Surrogate-model predictions (not simulated directly):

When Rb4Pt2OCl10 in I4/mmm is calculated with ML-r2SCAN+rVV10, the mh is 3.6 m0.
When LaSn8H19C8O in P-1 is calculated with ML-r2SCAN+rVV10, the mh is 1.68 m0.
We ran ML-r2SCAN+rVV10 on W6AgGaS16O in C2 and found that its mh is 2.76 m0.
We ran ML-r2SCAN+rVV10 on BiLaRb2Te3Se4 in C2/c and found that its mh is 1.10 m0.
We ran ML-r²SCAN on NaBS2O8 in P2/c and found that its mh is 9.0 m0.
When Pt3NdSrNaO9 in P2_12_12_1 is calculated with ML-r²SCAN, the mh is 4.4 m0.
When V2SrO6 in C2/m is calculated with ML-r²SCAN, the mh is 4.0 m0.
We ran ML-r²SCAN on VP3O9 in C222_1 and found that its mh is 14.0 m0.
When W3MoCd4Tl4F28 in P-1 is calculated with ML-r2SCAN+U, the mh is 20.1 m0.
When BeAl2SiGeAs5 in P21/c is calculated with ML-r²SCAN, the mh is 0.54 m0.
When TiFe3NiO8 in P1 is calculated with ML-r2SCAN+U, the mh is 4.4 m0.
When ZnAl2SiN4 in Cm is calculated with ML-r²SCAN, the mh is 1.41 m0.
When Au2H10Co2F4N2O6As2 in C2/c is calculated with ML-r2SCAN+rVV10, the mh is 11.5 m0.
We ran ML-r2SCAN+rVV10 on Ba3AsSb2 in P-62m and found that its mh is 0.79 m0.
We ran ML-r²SCAN on AuNa2Sb in Cmcm and found that its mh is 0.35 m0.
We ran ML-r²SCAN on TaYO4 in P2_1/c and found that its mh is 2.92 m0.